Predictions of a model fitted to DFT (not calculations):

Sc₂Pt on F-terminated diamond (001) by ML-r2SCAN meta-GGA → interfacial energy -2.60 J/m²
Cr on 6H-SiC (0001) by ML-r2SCAN meta-GGA → interfacial energy 2.30 J/m²
OsB₂ on ZnO (101̄0) by ML-r2SCAN meta-GGA → interfacial energy 1.49 J/m²
IrSi on BP (110) by ML-r2SCAN meta-GGA → interfacial energy 1.77 J/m²
Ni₂B on Ge (001) by ML-r2SCAN meta-GGA → interfacial energy 1.06 J/m²
Be2Fe on GaN(000-1) by ML-r2SCAN meta-GGA → interfacial energy 0.98 J/m²
Ta₃B₄ on GaP (110) by ML-r2SCAN meta-GGA → interfacial energy 1.55 J/m²
LaOs2 on AlGaSb2(001) by ML-r2SCAN meta-GGA → interfacial energy -0.75 J/m²
V₃Pd on AlSb (110) by ML-r2SCAN meta-GGA → interfacial energy 0.61 J/m²
Yb₃Si₅ on AlGaSb₂ (001) by ML-r2SCAN meta-GGA → interfacial energy 0.43 J/m²
PtGe₂ on Ge (111) by ML-r2SCAN meta-GGA → interfacial energy 0.69 J/m²
PdSn on In₂AsP (001) by ML-r2SCAN meta-GGA → interfacial energy 0.78 J/m²
AuSn on InGaAs₂ (110) by ML-r2SCAN meta-GGA → interfacial energy 0.57 J/m²
Mo₂S₃ on Si (001) by ML-r2SCAN meta-GGA → interfacial energy 0.75 J/m²
Sc₅Sn₃ on Ge (110) by ML-r2SCAN meta-GGA → interfacial energy -0.58 J/m²
LaPd₅ on InAlAs₂ (110) by ML-r2SCAN meta-GGA → interfacial energy -0.13 J/m²
HfRh on BP (110) by ML-r2SCAN meta-GGA → interfacial energy 0.86 J/m²
Mg on GaN (0001̄) by ML-r2SCAN meta-GGA → interfacial energy -0.28 J/m²
HfN on Ge (110) by ML-r2SCAN meta-GGA → interfacial energy 1.37 J/m²
PtAl2 on Ge(110) by ML-r2SCAN meta-GGA → interfacial energy 0.92 J/m²
CaGe on O-terminated diamond(110) by ML-r2SCAN meta-GGA → interfacial energy -2.13 J/m²
Yb₃Ge₅ on GaSb (001) by ML-r2SCAN meta-GGA → interfacial energy 0.33 J/m²
ZrC on AlGaN₂ (0001̄) by ML-r2SCAN meta-GGA → interfacial energy -0.12 J/m²
Y3Ge5 on CdSe(0001) by ML-r2SCAN meta-GGA → interfacial energy -1.19 J/m²
FeNi on 3C-SiC(110) by ML-r2SCAN meta-GGA → interfacial energy 2.85 J/m²
FeB₄ on AlN (0001) by ML-r2SCAN meta-GGA → interfacial energy 2.30 J/m²
Mo₂N on 3C-SiC (001) by ML-r2SCAN meta-GGA → interfacial energy 1.08 J/m²
NiAs on 3C-SiC(001) by ML-r2SCAN meta-GGA → interfacial energy 1.39 J/m²
PtIn₂ on α-Ga₂O₃ (0001) by ML-r2SCAN meta-GGA → interfacial energy 1.39 J/m²
TaSi2 on Ga2AsP(001) by ML-r2SCAN meta-GGA → interfacial energy 1.55 J/m²
La₂Sn₅ on 6H-SiC (0001) by ML-r2SCAN meta-GGA → interfacial energy 1.51 J/m²
NbCr₂ on H-terminated diamond (111) by ML-r2SCAN meta-GGA → interfacial energy 1.88 J/m²